Calculated results with some random noise added

{"formula": "HfO2", "sg": "Pca21", "case": "F on O's site next to Y on Hf's site", "xc": "approximate HSE06", "stabilization energy of the pair in F_O(+1) + Y_Hf(0) → F_O–Y_Hf(+1) [eV]": 0.59}